# Neural-network predictions for real and hypothetical materials (not calculations)

rhombohedral Ba₂HfNiTeSe [R-3m, rhombohedral] by ML-r2SCAN -> Drude plasma frequency 1.85 eV
orthorhombic TlYO₃ [Ibca, orthorhombic] by ML-r2SCAN -> high-frequency dielectric constant ε_∞ (r2SCAN) 4.88
MnSiP5 [C2/m] by ML-HSE06 -> estimated bandgap energy 0.82 eV
monoclinic germanium(IV) selenide [P2₁/c, monoclinic], point defect Al(Ge) by an ML model of the study of a defect (r²SCAN+rVV10, against HSE06's band edges, with one trapped carrier's self-interaction removed) (remark: further charges may be stable) -> ΔE_f of the defect at midgap under optimal growth conditions for its formation 0.21 eV
(112)-oriented tetragonal KCu₃Tl₄ surface [P4/mmm, tetragonal] by ML-r2SCAN -> meta-GGA (r2SCAN) adsorption energy for *H -0.08 eV
InP–AlAs₁₋ₓPₓ (x = 0.625) heterointerface on In₀.₈₂Al₀.₁₈As(001) by ML-HSE06 + SOC (remark: this method failed a lab check) -> conduction-band offset (AlAs₀.₃₇₅P₀.₆₂₅ minus InP) 0.10 eV
Zr(0001)/Li₃PO₄(110) (lithiophosphate structure) interface by ML-r²SCAN+rVV10 with HSE06 band edges -> n-type barrier height 3.37 eV
amorphous Te-As (49 at.% As, balance Te) by ML-HSE06 (remark: a learned potential made the glass) -> estimated E_g (without band tails) 1.35 eV
amorphous Se-Sb-Ag (23 at.% Sb and 15 at.% Ag, balance Se) by ML-r²SCAN+rVV10 (remark: a learned potential made the glass) -> energy of formation from the elements -0.08 eV atom⁻¹
(100)-oriented tetragonal RbTlCuSbS₄ surface [I-4, tetragonal] by ML-r²SCAN+rVV10 -> γ_surf 0.30 J m-2
amorphous Se-Si-Te (19 at.% Si and 16 at.% Te, balance Se) by an ML model of a learned potential -> mass density 3.82 g/cm³
amorphous Si₀.₇₉Ca₀.₁₇Ta₀.₀₄O₀.₆₉N₀.₇₈ by ML-r2SCAN (remark: a learned potential made the glass) -> low-frequency dielectric constant 8.7
La3CuSnS7 [P63], Sn and La on each other's sites, charge: 0 by ML-r2SCAN -> E_f (close antisite pair) 2.02 eV
monoclinic NiNb₂N₄ [C2/c, monoclinic], point defect Nᵢ by ML-HSE06 (remark: further charges may be stable) -> (1+/0) level relative to the valence band maximum 1.09 eV
Re(0001)/NaTaO₃(001) (orthorhombic perovskite structure) interface by ML-r²SCAN+rVV10 with HSE06 band edges -> n-type barrier height 0.32 eV
triclinic Ba₄Ti₃GePtO₁₄ [P-1, triclinic] by ML-r2SCAN -> effective mass (holes) 5.5 mₑ